Calculated results with some random noise added

diamond cubic Si (space group Fd-3m), As on Si's site next to Sb on Si's site by approximate HSE -> binding energy of the complex (As_{Si}[1+] + Sb_{Si}[1+] + e⁻ -> (As_{Si}–Sb_{Si})[1+], energy released on pairing) -0.44 eV
CuAu-I ordered InGaAs2 (space group P-4m2, no. 115), Sn-H pair (Sn_{In}–H_{i}), compositionally ordered alloy by approximate HSE -> binding energy of the complex (E_F at the CBM, energy released on pairing) -0.07 eV
HfZrO4 (space group Pc, no. 7), N-Sc pair (N_{O}–Sc_{Hf}), compositionally ordered alloy by approximate HSE -> binding energy of the complex (N_{O}[1-] + Sc_{Hf}[1-] -> (N_{O}–Sc_{Hf})[2-], energy released on pairing) -0.76 eV
ZnO (space group P63mc, no. 186), migration of the Sn interstitial, wurtzite, 2+ charge state by approximate r²SCAN -> migration barrier within the (0 0 1) plane 1.28 eV
cubic Sc2O3 (space group Ia-3), Si on Sc's site next to Si on Sc's site by approximate HSE (remark: some electrons of Si_Sc–Si_Sc(-4) may be the host's own) -> binding energy of the complex (E_F at the CBM, energy released on pairing) 1.36 eV
4H-SiC (space group P63mc, no. 186), Cl-vacancy pair (Cl_{C}–V_{C}) by approximate HSE (remark: Cl_C–v_C(0) has rearranged away from the named sites) -> binding energy of the complex (neutral defects, energy released on pairing) 3.2 eV
zinc-blende GaP (space group F-43m), Te on P's site next to Te on P's site by approximate HSE (remark: the host may rearrange around Te_P–Te_P(0)) -> transition level ε(2+/0) measured from the VBM 1.84 eV
wurtzite GaN (space group P63mc), vacancy of Ga next to a vacancy of N by approximate HSE -> binding energy of the complex (neutral defects, energy released on pairing) 4.33 eV